the amorphous GexTi1−xO2 (x = 0.9)/4H-SiC interface was studied in ML-r2SCAN with hybrid band edges (remark: a learned potential made the glass; this method failed a lab check), where its electron barrier equals 0.3 eV. Within ML-r2SCAN with hybrid band edges, the amorphous Si0.7Ga0.3O1.13N0.48/4H-SiC interface (remark: a learned potential made the glass; this method failed a lab check) is found to have an electron barrier of 1.2 eV.